Co10 Fe1 Si3 [Fm-3m], Co and Fe on each other's sites, charge: 0 by ML-r2SCAN meta-GGA → ΔE for site exchange of a nearby atom pair -0.1 eV
Sr4La8Zn4S15O5 [I4/mcm], Sr and La on each other's sites, charge: 0 by ML-r2SCAN meta-GGA → ΔE for site exchange of a nearby atom pair 0.6 eV